Learned estimates of DFT results for known or invented materials:

crystal & symmetry & method & c-axis electron effective mass [m₀] \\
\hline
CrMnNbO6 & Fddd, No. 70 & ML-r²SCAN+U & 1.55 \\
Ba7Sr7Br4F24 & P-6, No. 174 & ML-r²SCAN & 0.54 \\
ZnTiWO6 & P42nm, No. 102 & ML-r²SCAN+U & 1.42 \\
Rb2AgSb & Cmcm, No. 63 & ML-r²SCAN+rVV10 & 0.37 \\